At the ML-r2SCAN with HSE06 band edges level, a Mg-on-In substitution (Mg_In) in AlInO₃ (space group P6₃/mmc) (in the growth environment that most promotes this defect) (remark: further charges may be stable) shows an energy of defect formation with the Fermi level at the gap centre of 0.8 eV.
According to ML-r2SCAN+rVV10 with HSE06 band edges, a Ge-on-As substitution (Ge_As) in CaAs (space group P6̄2m) (in the growth environment that most promotes this defect) (remark: further charges may be stable) has an energy of defect formation with the Fermi level at the gap centre of 1.3 eV.
According to ML-r2SCAN+rVV10 with HSE06 band edges, a native Al interstitial (Alᵢ) in AlAgSeS (space group P1) (in the growth environment that most promotes this defect) (remark: further charges may be stable) has an energy of defect formation with the Fermi level at the gap centre of 3.7 eV.
According to an ML model of the study of a defect (r2SCAN, against HSE06's band edges), interstitial Al in AcInO3 (space group Pnma) (remark: further charges may be stable) has an E_f(defect) at E_F = (E_V + E_C)/2 for the most favorable chemical potentials of 2.1 eV.